Estimates, from a fitted model

Columns: ML-estimated indentation hardness [GPa]; ML-estimated formation enthalpy [eV/atom]; ML-estimated point of fusion [K]
Cu₃PbS₃, 1.55, -0.33, 974
HfNbMoPtC₄, 12.0, -0.43, 2354
W₀.₉₅Mo₀.₀₅N₀.₉₄, 20.7, -0.28, 2428
K₄Ag₃Y₉S₁₇, 2.62, -2.0, 1571
Ti₀.₇₆Hf₀.₂₄C, 27.8, -1.0, 3393
monoclinic Ba₃Ag₃Ru₂ (#12), 1.87, 0.00, 979
tetragonal EuSb₂Ir₂ (#139), 4.64, -0.65, 1719
RbNiSeClO₄, 2.31, -1.3, 1038
Ta₀.₁₉W₀.₈₁C, 23.9, -0.26, 3210
SiC0.95N0.05, 27.3, -0.34, 2567
InSbSe, 1.66, -0.40, 938
KZnHgBiTe₄, 0.96, -0.47, 898
Re₃Ge₆.₇Ga₀.₃, 8.0, -0.05, 1563
HfMnRh₃, 5.0, -0.69, 1828
ZrTe0.2S1.8, 2.13, -1.7, 1618
Gd₆MgAl₇Fe₂Ge₄, 5.8, -0.66, 1586
F₃Ge, 2.24, -2.4, 484
NiW, 6.8, -0.04, 2021
Be₂Fe₂O₅, 10.4, -2.3, 1727
Fe₂Rh, 3.05, -0.11, 1688
orthorhombic EuLaCuAl₃ (#62), 3.88, -0.45, 1218
I₃B₄, 3.25, -0.10, 924
Cr₂ZnSi₂, 7.4, -0.22, 1462
Ti₀.₈₄Zr₀.₁₆, 2.39, -0.04, 1698
Tl2GeAs2S6 (P-3), 0.51, -0.32, 705
AgInGe2S2Se4, 2.14, -0.44, 946
Cd₃Cl₂Se₂, 0.74, -0.9, 1012
Ta₀.₄₃W₀.₅₇C, 17.0, -0.36, 3075
cubic DyPtSb (#216), 4.87, -1.3, 1995
Pt₀.₉₈Au₀.₀₂, 0.75, 0.03, 1948
NaCl₁₅, 0.53, -0.34, 233
Au₂NdP₂, 3.30, -0.71, 1490